ML-DFT (r2SCAN) predicts that Sr5Al3Ni2Pt5 [R-3] has an inverse volume compressibility of 68 GPa. ML-DFT (r2SCAN) gives ZnPd2Sc2 [Pbcn] an inverse volume compressibility of 109 GPa. ML-DFT (r2SCAN) gives ZnNi3Sc4 [P4/mmm] an inverse volume compressibility of 106 GPa. ML-DFT (r2SCAN) predicts that PbPd2Mg [Fm-3m] has an inverse volume compressibility of 110 GPa. ML-DFT (r2SCAN) gives InPd5Sb [P4/mmm] an inverse volume compressibility of 148 GPa. ML-DFT (r2SCAN) predicts that GaCo2Y2 [Immm] has an inverse volume compressibility of 87 GPa. ML-DFT (r2SCAN) predicts that YScIr [P-62m] has an inverse volume compressibility of 101 GPa. ML-DFT (r2SCAN) predicts that GaAl2BiO6 [C2/c] has an inverse volume compressibility of 113 GPa.